Estimates from a network trained on simulations for possibly hypothetical materials (not first-principles results):

We ran ML-r²SCAN+rVV10 on a (001)-oriented ordered AgInTe₀.₅Se₁.₅ surface [C2] and found that its surface energy per unit area is 0.5 J m-2.
We ran ML-r²SCAN on a (110)-oriented HfO₂ surface [Fm3̄m] (from the bulk band edges) and found that its ionization potential (IP) is 6.0 eV.
We ran ML-r²SCAN+rVV10 on the Au (100)/PtSe₂ monolayer contact and found that its ideal work of separation (unrelaxed) is 0.9 J m-2.
We ran ML-r²SCAN on a (101)-oriented PdRb₂H₄ surface [P4₂/mnm] (from the bulk band edges) and found that its ionization potential (IP) is 4.4 eV.
We ran ML-r²SCAN+rVV10 on the Cu (111)–PdCoO₂ (011̄1) (delafossite structure) interface (remark: this method failed a lab check) and found that its separation work is 2.2 J m-2.
When SiO₂/HfO₂ (amorphous, oxide dipole layer with Ga/Gd = 75/25) is calculated with ML-r²SCAN (remark: a learned potential made the glass; this method failed a lab check; the HfO2 is largely crystalline), the change in threshold voltage is -0.06 V.
We ran an ML model of a learned potential on a-Si–Ti–Y–O (19.5 at.% Si, 12.1 at.% Ti, 2 at.% Y and 66.3 at.% O) and found that its mass density (ρ) is 2.9 g/cc.
We ran an ML model of a learned potential on amorphous Ge13Ga4Se83 and found that its mass density (ρ) is 4.1 g/cc.
When P-3m1 Sb2Te(0001) on R3m Sb2TeSe2(0001) is calculated with ML-r²SCAN+rVV10 (remark: this method failed a lab check), the ideal work of separation (W_sep) is 0.3 J m-2.
We ran ML-HSE06 with spin–orbit coupling on the interface of AlP with Hg₀.₁₈₇₅Zn₀.₃₇₅Mg₀.₄₃₇₅S, (001) orientation, at the in-plane lattice constant of In₀.₃₁₂₅Ga₀.₆₈₇₅As (remark: this method failed a lab check) and found that its electron barrier from the first layer into the second layer is 0.0 eV.
When amorphous Dy0.8Hf0.2O1.37N0.15 on Si is calculated with ML-r²SCAN with hybrid band edges (remark: a learned potential made the glass; this method failed a lab check; 4f levels left out), the conduction-band offset ΔE_c (insulator relative to the semiconductor) is 1.5 eV.
We ran ML-HSE06 on KPS₃ [C2/c] and found that its predicted energy gap is 3.2 eV.
We ran ML-r²SCAN on AuRhHf₂ [C2/m] and found that its bulk modulus is 160 GPa.
We ran ML-r²SCAN with HSE06 band edges on interstitial H in Ga2AsP [P-4m2] (in the growth that favours it most) (remark: further charges may be stable) and found that its defect formation energy with E_F halfway between the VBM and CBM is 2.2 eV.
We ran ML-r²SCAN+rVV10 with HSE06 band edges on Fm-3m SrS(100) on P3221 SiO2(01-11) and found that its hole barrier from the film into the substrate is 2.7 eV.
When Pt3Ir on amorphous SiO2 is calculated with ML-r²SCAN (remark: a learned potential made the glass), the work of separation W_sep without relaxation is 0.4 J m-2.